Estimates for ideal, clean interfaces

[ML-predicted r2SCAN+rVV10] film of I4/mcm CuAl2(101) on P-3m1 La2O2S(01-11) (remark: this method failed a lab check: work of separation): work of separation = 1.1 J/m²
[ML-predicted r2SCAN+rVV10] P42/mnm IrO2(100) on Fm-3m BaS(100) (remark: this method failed a lab check: work of separation): work of separation = 1.35 J/m²